Rough figures, taken from calculations and perturbed at random.

Checked the approximate r²SCAN+rVV10 with HSE06 band edges CBO (phosphorene − MoSeS) for a phosphorene/MoSeS heterobilayer and got 0.29 eV.
For a MoTeSe/WS2 heterobilayer, the approximate r²SCAN+rVV10 with HSE06 band edges CBO (MoTeSe − WS2) is about -0.3 eV.
Approximate r²SCAN+rVV10 with HSE06 band edges predicts the CBO (Mo0.25W0.75Te2 − PtTeSe) for a Mo0.25W0.75Te2/PtTeSe heterobilayer to be about 0.3 eV.
Entry for a CF/SnS heterobilayer: approximate r²SCAN+rVV10 with HSE06 band edges CBO (CF − SnS) = -1.14 eV.
Going by approximate r²SCAN+rVV10 with HSE06 band edges, the CBO (Bi2Te2S − PtSeS) for Bi2Te2S on PtSeS should be -0.1 eV.
Modelling WSTe on Mo0.5W0.5Se2 with approximate r²SCAN+rVV10 with HSE06 band edges, one finds that the CBO (WSTe − Mo0.5W0.5Se2) is 0.6 eV.
Based on approximate r²SCAN+rVV10 with HSE06 band edges, the CBO (WTeSe − BiTeI) for a WTeSe/BiTeI heterobilayer is estimated at 1.1 eV.
What does approximate r²SCAN+rVV10 with HSE06 band edges give for the CBO (PtSTe − Mo0.75W0.25Se2) of a PtSTe/Mo0.75W0.25Se2 heterobilayer? -0.3 eV.
Using approximate r²SCAN+rVV10 with HSE06 band edges, we find that the CBO (WS2 − Cu2WS4) for a WS2/Cu2WS4 heterobilayer is 0.44 eV.
Applied to GeSe on ZrNI, approximate r²SCAN+rVV10 with HSE06 band edges gives the CBO (GeSe − ZrNI) as about 1.73 eV.
At the approximate r²SCAN+rVV10 with HSE06 band edges level, the CBO (SnS2 − SbI3) for SnS2 on SbI3 is -0.82 eV.
The approximate r²SCAN+rVV10 with HSE06 band edges result for the CBO (PbI2 − In2Se3-up) of a PbI2/In2Se3-up heterobilayer is about 0.6 eV.
Next is an AlOCl/YOBr heterobilayer, where approximate r²SCAN+rVV10 with HSE06 band edges puts the CBO (AlOCl − YOBr) at 1.06 eV.
Applied to a GeSe/SnS2 heterobilayer (remark: unreliable, as it has next to no gap), approximate r²SCAN+rVV10 with HSE06 band edges gives the CBO (GeSe − SnS2) as about 1.3 eV.
Result for MoSi2N4 on PbI2, approximate r²SCAN+rVV10 with HSE06 band edges level, CBO (MoSi2N4 − PbI2): 1.05 eV.
Q: What is the approximate r²SCAN+rVV10 with HSE06 band edges CBO (MgBr2 − MoS2) for a MgBr2/MoS2 heterobilayer? A: about 2.52 eV.
